Estimates, from a fitted model

For each compound: ML-estimated static dielectric constant; ML-estimated bulk modulus B [gigapascals]; ML-estimated band gap [eV]; ML-estimated thermal conductivity k [W/(m K)]
ZnHf2PbO6 (zinc hafnium lead oxide) = 43.6 151 3.61 1.8
Na3VSiO6 = 7.3 63 3.50 2.2
Ba2Ce0.0128Dy0.0032YNbO6.032 = 42.8 145 3.81 3.2
Ba2RuTeS6 = 13.7 40.2 1.40 0.9
Ba1.9Ca0.1La0.018YbSbO6.036 = 21.3 134 3.68 3.5
Sr5Sb2Nb2O15 (P-3m1) = 26.4 131 3.81 1.5
orthorhombic Mg3V1.7P0.3O8 (Cmce, no. 64) = 8.5 109 3.49 4.6
Na10Er3Ga5O17 (sodium erbium gallium oxide) = 9.1 77 4.55 3.7
tetragonal BaSm2Nb2O9 (barium samarium niobium oxide) (I4/mmm, no. 139) = 47.2 122 3.90 1.2
Tm7Sb10H3O27 = 12.9 71 3.28 1.4
Bi(ScO2)3 = 23.9 146 3.46 2.5
Bi0.19Tb0.81VO4 (bismuth terbium vanadium oxide) = 15.3 125 3.02 3.8
BeSiGaHO5 = 7.0 131 6.77 6.1
Pr4Si3O12 = 13.8 126 6.11 2.0
PbTi0.64Sn0.36O3 (lead titanium tin oxide) = 592 96 3.44 1.8
Be0.31Co0.69O (beryllium cobalt oxide) = 11.3 170 3.06 7.6
ZnH22SeO15 = 5.1 21.7 5.62 1.3
ErPdH3SeO7 (Pnma) = 7.0 45.5 2.54 2.0
Sn2SmTaO6 (tin samarium tantalum oxide) = 60 79 2.69 1.5
Sm0.92Nd0.08S3 (samarium neodymium sulfide) = 13.4 58 2.04 1.7
LaSmO3 = 28.1 136 5.15 2.1
YbMoClO4 = 9.8 63 3.15 3.0
SrHgP2O7 = 9.2 66 4.25 1.3
BaLi2O7Ta2 = 41.0 111 3.82 2.0